Property summary for GaO2: ML-estimated linear coefficient of thermal expansion, 3.3 ppm/K.

Among its properties, Ta2Fe10Co has an ML-estimated volume per atom of 13.10 Å³.